Calculated results with some random noise added

wurtzite ZnO, Na substituting for Zn beside Li at a Zn site | approximate HSE06 (remark: a level of Li_Zn(0) may be missing; Li_Zn probably holds its hole too weakly here; a level of Na_Zn may be missing) | binding energy (attraction positive) for Li_Zn(0) + Na_Zn(-1) → Li_Zn–Na_Zn(-1): 0.35 eV
wurtzite AlN, Hf on the Al sublattice with the N vacancy as its nearest neighbour | approximate HSE06 | transition level below conduction band (+2/+1): 2.46 eV
α-quartz SiO2, interstitial O next to interstitial O | approximate HSE06 | binding energy (positive if they attract) (O_i(0) + O_i(+1) → O_i–O_i(+1)): 1.85 eV
ZrSiO4 (I41/amd), nearest-neighbor pair of a V_Si vacancy and P at a Si site | approximate HSE06 (remark: P_Si–v_Si can rearrange into a lower defect) | transition level above valence band (0/-3): 2.46 eV
wurtzite GaN (P63mc), first-neighbour pair formed by a single O atom replacing N and one Mn atom in place of a host Ga atom | approximate HSE06 | neutral complex dissociation energy: 2.23 eV
α-Al2O3 (R-3c), nearest-neighbor pair of Hf on the Al site and Ga substituting for Al | approximate HSE06 | binding energy with the Fermi level at mid-gap: 0.37 eV
c-BN, Mg on B's site next to a vacancy of N | approximate HSE06 (remark: v_N can rearrange into a lower defect) | binding energy of the complex formed via Mg_B(0) + v_N(+2) → Mg_B–v_N(+2): 3.78 eV
cubic Y2O3 (Ia-3), complex of Ca in place of one Y atom and a vacant Y site | approximate HSE06 (remark: Ca_Y–v_Y(-4) may not be converged) | binding energy with the Fermi level at the conduction band's bottom: -0.9 eV
MgO (Fm-3m), Be_i^+2, rock-salt | approximate r2SCAN | energy barrier for diffusion (excluding formation) (in all three dimensions): 2.06 eV
o-HfO2 (Pca21), H atom at an interstitial site beside a Ti atom occupying a Hf site | approximate HSE06 | ε(-2/-3) referenced to the valence band edge: 4.89 eV
zinc-blende GaSb, Ga_Sb-Ga_Sb pair | approximate HSE06 (remark: Ga_Sb(0) may not be converged) | binding energy for E_F pinned at the valence band's top: 0.02 eV
Si2N2O, C in interstitial configuration carrying total charge 0, orthorhombic | approximate HSE06 (remark: At the highest saddle the closed shell isn't the lowest electronic state) | hopping barrier for long-range diffusion (in all three dimensions): 4.1 eV
monoclinic ZrO2, F at an O site paired with Hf substituting for Zr | approximate HSE06 | fixed-charge binding energy for F_O(+1) + Hf_Zr(0) → F_O–Hf_Zr(+1): -0.22 eV
La2O3, substitutional Cl on the O sublattice diffusing with a O vacancy in the +3 charge state, hexagonal | approximate r2SCAN (remark: The guest and the vacancy have formal charges of one sign, so they may repel, and be kept together only by the definition; In r2SCAN a form with the empty site further from the guest, or the host further rearranged, lies up to 0.2 eV below the lowest compact form) | activation energy for migration (within the (0 0 1) plane): 0.93 eV
Si (Fd-3m), interstitial Zn diffusion, diamond-cubic, charge +2 | approximate r2SCAN | long-range migration barrier (in all three dimensions): 0.19 eV
HfZrO4, interstitial Ta with charge +2, ordered ferroelectric, unpaired electrons: 1 | approximate r2SCAN | hopping barrier for long-range diffusion (along [0 0 1]): 2.64 eV
2H-WS2 (P63/mmc), carbon in place of one sulfur atom paired with a vacancy on the tungsten site | approximate HSE06 | binding energy when E_F lies at mid-gap: 1.3 eV
4H-SiC (P63mc), extra, interstitial H atom paired with an extra, interstitial N atom | approximate HSE06 | energy of the +1/0 transition below the conduction band bottom: 2.3 eV
C (Fd-3m), F migration by the interstitial mechanism, diamond-cubic, charge -1 | approximate r2SCAN (remark: r2SCAN's barrier changed by -0.70 eV from the smaller supercell to the larger, so it may not be converged in the cell's size; At the highest saddle the closed shell isn't the lowest electronic state) | diffusion barrier (in all three dimensions): 0.53 eV
GeO2, S on interstitial sites carrying total charge +2, α-quartz | approximate r2SCAN | migration enthalpy (in all three dimensions): 1.25 eV
Nb (Im-3m), Ta_Nb–V_Nb complex, bcc | approximate r2SCAN | migration enthalpy (in all three dimensions): 0.48 eV
zinc-blende ZnTe, Cl substituting for Te paired with P at a Te site | approximate HSE06 | binding energy (positive if they attract) (Cl_Te(+1) + P_Te(-1) → Cl_Te–P_Te(0)): 0.26 eV
hafnon, HfSiO4, F substituting for O adjacent to Ti occupying one Hf site | approximate HSE06 | complex binding energy, F_O(+1) + Ti_Hf(-1) → F_O–Ti_Hf(0): 0.78 eV
zinc-blende GaAs, 1NN complex of substitutional Cu on the Ga site with Si on the Ga sublattice | approximate HSE06 | 0/-1 level relative to the VBM: 0.28 eV